Rough figures, taken from calculations and perturbed at random

According to approximate DFT-HSE06, a sulfur–tin defect pair (S$_{\mathrm{O}}$–Sn$_{\mathrm{Hf}}$) in monoclinic hafnia (remark: a level of S_O–Sn_Hf may be missing) has a binding energy (positive if they attract) (S_O(0) + Sn_Hf(-2) → S_O–Sn_Hf(-2)) of 0.96 eV.